Estimates, from a fitted model

For each compound: ML-estimated linear thermal expansion coefficient [×10⁻⁶ K⁻¹]; ML-estimated room-temperature thermal conductivity [W m⁻¹ K⁻¹]; ML-estimated bulk modulus K [GPa]; ML-estimated temperature of fusion [K]; ML-estimated enthalpy of formation from the elements [eV/atom]
Hg3N [Pm-3m] 23.9 7.3 44 551 0.36
Pd0.04V0.96 8.3 32 170 2047 -0.05
NaIn0.9B0.1Mo2O8 15.5 2.4 47 1139 -2.03
MnSe3O7 16.5 2.0 39 826 -1.15
Na0.99Fe0.9Ni0.1O2 11.1 5.9 100 1480 -1.79
Ga(FeB)2 13.8 16 160 1488 -0.28
Cu2Ge 19.3 58 120 939 -0.03
As3Sn 13.8 13 47 801 -0.03
V4Zn4As2O19 7.3 2.5 79 1167 -2.01
TlNbO3 8.4 2.3 69 1288 -2.29
Mg2Al2S5 11.6 3.4 59 1421 -1.54
TiCo2In 11.4 28 160 1634 -0.35
NdO4P0.7V0.3 7.1 3.0 120 1768 -3.25
Dy2Si3Au2 11.5 15 120 1630 -0.74
Ca8Ge7 17.0 7.3 51 1467 -0.65
AgZn2AlS4 6.8 1.7 75 1493 -0.98
Rb2Gd4Ge4WO18 7.8 1.5 90 1627 -2.72
Ti4MgSr3O12 10.1 4.3 170 2018 -3.42
CuH2 20.2 5.9 60 599 0.13
TiHfSnC0.4Si0.6 9.4 20 140 1946 -0.73
Sn0.9Ce0.1O2 4.4 24 200 1982 -2.15
LiClO3 44.1 1.7 27 498 -0.78
Hf6AlGeC4 7.7 21 180 2895 -0.95
LiHSO4 28.6 1.5 25 611 -1.72
Au2ErNi2 12.9 31 140 1490 -0.46
LaHO2 12.0 4.0 78 1530 -2.81
ClBr 50.4 1.2 7.5 219 -0.12
BaTb3InTe7 13.1 0.58 41 1443 -1.45
Rh2BeC8O8 7.3 5.8 32 865 -0.80
Ta2Mn2B2O15 7.7 3.7 48 1072 -2.16
AlHg2ClO6 22.3 1.2 40 793 -1.03
Ge0.7Sn0.3 6.5 7.8 65 784 0.03